Estimates from a network trained on simulations for possibly hypothetical materials:

With ML-DFT-r2SCAN, we obtain for NaHg2AlS4 in I-42m a mean linear CTE at 300 K of 7.4 10⁻⁶/K.

With ML-DFT-r2SCAN, we obtain for La₆Zn₃GaPtN₈ in R3m a G of 56 GPa.